{"compound": "Ga0.5In0.5Sb/InAs interface, strained to GaSb (001)", "method": "ML-HSE06 + spin-orbit coupling", "remark": "this method failed a lab check", "electron barrier from the first layer into the second [eV]": -0.79}
{"compound": "Al0.3125In0.6875P/In0.75Al0.25As0.625P0.375 interface, strained to GaAs (001)", "method": "ML-HSE06 + spin-orbit coupling", "remark": "this method failed a lab check", "electron barrier from the first layer into the second [eV]": -0.36}
{"compound": "Ga0.4375Al0.5625P/In0.25Al0.75As0.125P0.875 interface, strained to In0.4375Ga0.5625P (001)", "method": "ML-HSE06 + spin-orbit coupling", "remark": "this method failed a lab check", "electron barrier from the first layer into the second [eV]": 0.08}
{"compound": "In0.0625Ga0.9375As/ZnS0.75Se0.25 on GaAs(001)", "method": "ML-HSE06 + spin-orbit coupling", "remark": "this method failed a lab check", "electron barrier from the first layer into the second [eV]": 0.25}
{"compound": "Ga0.25In0.75As/In0.3125Al0.125Ga0.5625As0.25Sb0.75 interface, strained to GaSb (110)", "method": "ML-HSE06 + spin-orbit coupling", "remark": "this method failed a lab check", "electron barrier from the first layer into the second [eV]": 0.79}
{"compound": "Si0.625Ge0.25Sn0.125/Si0.625Ge0.375 on Si(110)", "method": "ML-HSE06 + spin-orbit coupling", "remark": "this method failed a lab check", "electron barrier from the first layer into the second [eV]": 0.27}
{"compound": "ZnSe0.5625S0.4375/ZnSe0.3125S0.6875 interface, strained to AlP0.75Sb0.25 (001)", "method": "ML-HSE06 + spin-orbit coupling", "remark": "this method failed a lab check", "electron barrier from the first layer into the second [eV]": 0.04}
{"compound": "GaSb0.5As0.5/AlSb0.8125As0.1875 interface, strained to In0.2325Ga0.7675As (001)", "method": "ML-HSE06 + spin-orbit coupling", "remark": "this method failed a lab check", "electron barrier from the first layer into the second [eV]": 0.02}